Values estimated by a neural network for known or invented materials (not calculations):

ML-r²SCAN+rVV10 gives TiN(001)/BaWO$_4$(101) (remark: this method failed a lab check) a reversible work per unit area to separate the interface into two free surfaces of 0.60 J/m2.
ML-r²SCAN+rVV10 gives Cr(110)/TaSi$_2$(0001) (remark: this method failed a lab check) a reversible work per unit area to separate the interface into two free surfaces of 4.57 J/m2.
ML-r²SCAN+rVV10 gives Fe(110)/polar orthorhombic hafnia-structured ZrO$_2$(100) (remark: this method failed a lab check) a reversible work per unit area to separate the interface into two free surfaces of 1.93 J/m2.
ML-r²SCAN+rVV10 gives CuPd(110)/Ti-ended CaTiO$_3$(010) (remark: this method failed a lab check) a reversible work per unit area to separate the interface into two free surfaces of 1.31 J/m2.
ML-r²SCAN+rVV10 gives Au(111)/CaCO$_3$(10$\bar{1}$4) (remark: this method failed a lab check) a reversible work per unit area to separate the interface into two free surfaces of 0.53 J/m2.
ML-r²SCAN+rVV10 predicts that Cd(0001)/baddeleyite-structured ZrO$_2$(001) (remark: this method failed a lab check) has a reversible work per unit area to separate the interface into two free surfaces of 0.56 J/m2.
ML-r²SCAN+rVV10 gives Fe(110)/NiGe(210) (remark: this method failed a lab check) a reversible work per unit area to separate the interface into two free surfaces of 3.22 J/m2.
ML-r²SCAN+rVV10 predicts that Cr(110)/W$_5$Si$_3$(101) (remark: this method failed a lab check) has a reversible work per unit area to separate the interface into two free surfaces of 4.40 J/m2.
ML-r²SCAN+rVV10 predicts that Au(111)/LiGaO$_2$(010) (remark: this method failed a lab check) has a reversible work per unit area to separate the interface into two free surfaces of 0.92 J/m2.
ML-r²SCAN+rVV10 gives Pd(001)/Ta$_2$O$_5$(111) (remark: this method failed a lab check) a reversible work per unit area to separate the interface into two free surfaces of 1.13 J/m2.
ML-r²SCAN+rVV10 predicts that CuAu(101)/Li$_2$O(110) (remark: this method failed a lab check) has a reversible work per unit area to separate the interface into two free surfaces of 1.01 J/m2.
ML-r²SCAN+rVV10 predicts that AgMg(110)/PtCoO$_2$(01$\bar{1}$2) (remark: this method failed a lab check) has a reversible work per unit area to separate the interface into two free surfaces of 2.34 J/m2.
ML-r²SCAN+rVV10 predicts that Au(111) on TiSi(210) (FeB structure) (remark: this method failed a lab check) has a reversible work per unit area to separate the interface into two free surfaces of 2.51 J/m2.
ML-r²SCAN+rVV10 predicts that Os(0001)/rock salt-structured TaN(110) (remark: this method failed a lab check) has a reversible work per unit area to separate the interface into two free surfaces of 4.83 J/m2.
ML-r²SCAN+rVV10 predicts that CuAu(101) on Al2O3(0001) (corundum structure) (remark: this method failed a lab check) has a reversible work per unit area to separate the interface into two free surfaces of 1.07 J/m2.
ML-r²SCAN+rVV10 gives Mg(0001)/MgGa$_2$O$_4$(001) (remark: this method failed a lab check) a reversible work per unit area to separate the interface into two free surfaces of 0.84 J/m2.
ML-r²SCAN+rVV10 predicts that Al$_3$Sc(111)/CaTiO$_3$(100) (remark: this method failed a lab check) has a reversible work per unit area to separate the interface into two free surfaces of 1.34 J/m2.
ML-r²SCAN+rVV10 predicts that TiAl(101)/NiSi(111) (remark: this method failed a lab check) has a reversible work per unit area to separate the interface into two free surfaces of 3.51 J/m2.
ML-r²SCAN+rVV10 gives Cu(111) on MgF2(100) (rutile structure) (remark: this method failed a lab check) a reversible work per unit area to separate the interface into two free surfaces of 0.34 J/m2.
ML-r²SCAN+rVV10 gives Rh(111)/AlN(11$\bar{2}$0) (remark: this method failed a lab check) a reversible work per unit area to separate the interface into two free surfaces of 2.44 J/m2.
ML-r²SCAN+rVV10 gives W(110)/NaTaO$_3$(001) (remark: this method failed a lab check) a reversible work per unit area to separate the interface into two free surfaces of 1.89 J/m2.
ML-r²SCAN+rVV10 gives Ru(0001)/Al-ended Ta$_2$AlC(0001) (remark: this method failed a lab check) a reversible work per unit area to separate the interface into two free surfaces of 4.93 J/m2.
ML-r²SCAN+rVV10 gives Y(0001)/HfC(001) (remark: this method failed a lab check) a reversible work per unit area to separate the interface into two free surfaces of 2.56 J/m2.
ML-r²SCAN+rVV10 predicts that Sr(001) on ThO2(111) (fluorite structure) (remark: this method failed a lab check) has a reversible work per unit area to separate the interface into two free surfaces of 0.56 J/m2.
ML-r²SCAN+rVV10 predicts that Cu(111)/TaC(001) (remark: this method failed a lab check) has a reversible work per unit area to separate the interface into two free surfaces of 2.48 J/m2.
ML-r²SCAN+rVV10 predicts that CuPd(110)/OsB$_2$(110) (remark: this method failed a lab check) has a reversible work per unit area to separate the interface into two free surfaces of 3.73 J/m2.
ML-r²SCAN+rVV10 predicts that NiAl(110)/rock salt-structured TaN(001) (remark: this method failed a lab check) has a reversible work per unit area to separate the interface into two free surfaces of 2.54 J/m2.
ML-r²SCAN+rVV10 gives Be(0001)/VB(111) (remark: this method failed a lab check) a reversible work per unit area to separate the interface into two free surfaces of 3.88 J/m2.
ML-r²SCAN+rVV10 gives Pd(001)/B-ended HfB$_2$(0001) (remark: this method failed a lab check) a reversible work per unit area to separate the interface into two free surfaces of 4.83 J/m2.
ML-r²SCAN+rVV10 predicts that Li(110)/Sc$_2$O$_3$(110) (remark: this method failed a lab check) has a reversible work per unit area to separate the interface into two free surfaces of 1.16 J/m2.
ML-r²SCAN+rVV10 predicts that Pt(001)/V-ended VB$_2$(0001) (remark: this method failed a lab check) has a reversible work per unit area to separate the interface into two free surfaces of 6.11 J/m2.
ML-r²SCAN+rVV10 gives Co(0001)/Sc$_2$O$_3$(110) (remark: this method failed a lab check) a reversible work per unit area to separate the interface into two free surfaces of 1.35 J/m2.